Please note that all values here are machine-learned estimates of the indicated method's results, not actual calculations or measurements. Some random noise has been added.

For Re at a site normally held by Si adjacent to an extra Fe atom between lattice sites in SiC (P63mc) (remark: all defects neutral), the binding energy at the surrogate HSE06 level of theory is 2.9 eV.
The defect-defect binding energy for the nearest-neighbour configuration of Si on the N sublattice and a single Sb atom replacing B in BN (F-43m) (remark: all defects neutral), according to surrogate HSE06, is about 4.44 eV.
For a system consisting of bulk hexagonal BN with C on the N sublattice sitting right next to O substituting for N, the surrogate HSE06 association energy (energy released on pairing, with all species neutral) is about 4.3 eV.
In surrogate HSE06, the binding energy (neutral pair relative to its separate neutral parts, positive if bound) associated with the 1NN complex of the Br_O substitutional defect with Si substituting for O in rhombohedral LaAlO3 is 3.3 eV.
Question: For a complex of a single Sc interstitial and B at an interstitial site at nearest-neighbour separation in α-Al2O3, what is the neutral-pair binding energy (positive when the pair is more stable than its separate neutral parts) in surrogate HSE06? Answer: 2.3 eV.
At the surrogate HSE06 level, the defect-defect binding energy for the first-neighbour pair formed by substitutional Cd on the In site and the Na interstitial in bixbyite In2O3 (remark: all defects neutral) is about 3.0 eV.
Entry for the O vacancy and Ca occupying one Mg site side by side in MgO (Fm-3m): surrogate HSE06 complex binding energy (sum of the two neutral formation energies minus that of the neutral pair) = about 0.3 eV.
